Approximate values: calculated results with some random noise added.

Property: VBO (Cd0.9375Mg0.0625S0.9375Te0.0625 − Hg0.5625Mg0.4375S0.75Se0.25); system: the junction between Cd0.9375Mg0.0625S0.9375Te0.0625 and Hg0.5625Mg0.4375S0.75Se0.25 grown on InP(110); approximate HSE06 + spin-orbit coupling value: about -0.1 eV.
The value we adopt for the approximate HSE06 charge-state transition level (+2/0) referenced to the VBM of oxygen on the nitrogen site paired with the hydrogen interstitial in sinoite (disilicon dinitride oxide) (remark: O_N–H_i(+2) is lower with its parts further apart) is about 1.66 eV.
For substitutional fluorine on the oxygen site paired with substitutional lithium on the gallium site in beta-gallium sesquioxide (C2/m), approximate PBE0 gives the pair binding energy for (F_O-Li_Ga)⁰ formed from F_O⁺¹ + Li_Ga⁻¹ (positive = bound) as 1.6 eV.
[approximate HSE06 + spin-orbit coupling] The energy of segregation from the bulk for substitutional P on Si site 1 (2 Ti and 4 Si neighbors) in the film of the amorphous Ti0.50Si0.50/Si contact (sample 6) is -0.41 eV.
Note on substitutional fluorine on the oxygen site paired with substitutional fluorine on the oxygen site in theta-aluminum(III) oxide: lowest obtained energy ΔE_min at 3.69 Å defect spacing and charge +2, measured from the closest-pair configuration with approximate r2SCAN is -0.12 eV.
For a system consisting of substitutional nitrogen on the arsenic site paired with substitutional sulfur on the arsenic site in zinc-blende gallium monoarsenide, the approximate HSE06 pair binding energy for (N_As-S_As)⁺¹ formed from N_As⁰ + S_As⁺¹ (positive = bound) is 0.32 eV.
For the highest solute-jump saddle-point energy Esp of diffusion of the Zn_Al-v_Al complex in corundum aluminum(III) oxide (R-3c, q=-4) (remark: The guest and the vacancy have formal charges of one sign, so they may repel, and be kept together only by the definition), approximate r2SCAN yields about 1.90 eV.
For the VBO (HfS2 − Mo0.75W0.25Te2) of 1L-Mo0.75W0.25Te2/1L-HfS2 (remark: unreliable, as it has next to no gap; this method failed a lab check: barrier for holes), approximate r2SCAN+rVV10 with HSE06 band edges yields about -1.89 eV.
